Machine-learning estimates, not calculations

| Compound | Theory | Remark | W_sep [J m⁻²] |
|---|---|---|---|
| NiS (11-20) (R3m)/W2B (211) (I4/mcm) | ML-predicted r2SCAN+rVV10 | - | 3.17 |
| Al (111)/orthorhombic perovskite-type LaInO3 (100) | ML-predicted r2SCAN+rVV10 | this method failed a lab check: a work of adhesion's change between two substrates | 1.62 |
| P21/c Co2Al9(001) on Fd-3m MgRh2O4(100) | ML-predicted r2SCAN+rVV10 | this method failed a lab check: work of separation | 5.53 |
| Ag (111) (Fm-3m)/ZnTiO3 (10-14) (R-3) | ML-predicted r2SCAN+rVV10 | this method failed a lab check: work of separation | 0.74 |
| Na (110)/orthorhombic perovskite-type YAlO3 (100) | ML-predicted r2SCAN+rVV10 | this method failed a lab check: a work of adhesion's change between two substrates | 0.71 |
| ZrS (001) (P4/nmm)/CaCd2P2 (0001) (P-3m1) | ML-predicted r2SCAN+rVV10 | this method failed a lab check: work of separation | 0.62 |
| GaAs (110) (F-43m)/KNdS2 (0001) (R-3m) | ML-predicted r2SCAN+rVV10 | - | 0.25 |
| Ni3P (101) (I-4)/YTaO4 (010) (P2/c) | ML-predicted r2SCAN+rVV10 | this method failed a lab check: work of separation | 0.86 |
| Fm-3m Al(110) on R-3m BaNiF6(10-10) | ML-predicted r2SCAN+rVV10 | this method failed a lab check: work of separation | 2.43 |
| Zr3Si (100) (P4_2/n)/SrTiO3 (100) (Pm-3m) | ML-predicted r2SCAN+rVV10 | this method failed a lab check: work of separation | 2.85 |
| GaS (0001) (P6_3/mmc)/TlSbTe2 (11-20) (R-3m) | ML-predicted r2SCAN+rVV10 | - | 0.24 |
| Nb5N6 (10-10) (P6_3/mcm)/Mg (10-10) (P6_3/mmc) | ML-predicted r2SCAN+rVV10 | - | 2.53 |
| R-3c NdAlO3(10-11) on R-3m GaGeTe(0001) | ML-predicted r2SCAN+rVV10 | - | 0.33 |
| Fd-3m Ti2C(111) on C2/m CoGe(001) | ML-predicted r2SCAN+rVV10 | - | 4.57 |
| Fe (110)/Ti-ended aluminium diboride-type TiB2 (0001) | ML-predicted r2SCAN+rVV10 | this method has passed no lab check, and failed one on pairs that react | 5.2 |
| Ti3InN (110) (Pm-3m)/MgPd (100) (Pm-3m) | ML-predicted r2SCAN+rVV10 | - | 4.07 |
| TiAl (101)/N-ended ε-Fe2N-type Ta2N (−12−11) | ML-predicted r2SCAN+rVV10 | this method has passed no lab check, and failed one on pairs that react | 3.89 |
| Mo2C (010) (Pbcn)/BaAg2 (011) (Imma) | ML-predicted r2SCAN+rVV10 | - | 1.95 |
| Pt (100) (Fm-3m)/La2O2S (0001) (P-3m1) | ML-predicted r2SCAN+rVV10 | this method failed a lab check: work of separation | 1.61 |
| Cmcm ZrGe2(021) on C2/m ZnV2O6(001) | ML-predicted r2SCAN+rVV10 | this method failed a lab check: work of separation | 0.67 |
| P4/nmm TaMoN(001) on Ibam SiSe2(010) | ML-predicted r2SCAN+rVV10 | this method failed a lab check: work of separation | 0.67 |
| HfTe5 (010) (Cmcm)/LaZn5 (10-10) (P6/mmm) | ML-predicted r2SCAN+rVV10 | - | 1.29 |
| Y4C5 (110) (Pbam)/Nb2AlC (0001) (P6_3/mmc) | ML-predicted r2SCAN+rVV10 | - | 3.13 |
| LaLuO3 (001) (Pnma)/PbSe (110) (Fm-3m) | ML-predicted r2SCAN+rVV10 | - | 1.06 |
| Zr (0001)/spinel-type MgAl2O4 (001) | ML-predicted r2SCAN+rVV10 | this method failed a lab check: a work of adhesion's change between two substrates | 1.39 |
| V (110)/rock salt-type KBr (110) | ML-predicted r2SCAN+rVV10 | this method failed a lab check: a work of adhesion's change between two substrates | 0.56 |
| HfB2 (10-11) (P6/mmm)/Hf5Te4 (110) (I4/m) | ML-predicted r2SCAN+rVV10 | - | 1.8 |
| Au (110) (Fm-3m)/Sc4C3 (100) (I-43d) | ML-predicted r2SCAN+rVV10 | this method failed a lab check: work of separation | 2.98 |
| R-3m Sb(0001) on Fm-3m Pt(110) | ML-predicted r2SCAN+rVV10 | - | 2.61 |
| ZrNi3 (0001) (P6_3/mmc)/SrSn (010) (Cmcm) | ML-predicted r2SCAN+rVV10 | - | 1.75 |
| P4/mmm TiAlN2(110) [rock salt (100)] on P42/mnm RuO2(100) | ML-predicted r2SCAN+rVV10 | - | 2.78 |
| Tb (10-10) (P6_3/mmc)/Pr (0001) (P6_3/mmc) | ML-predicted r2SCAN+rVV10 | - | 2.24 |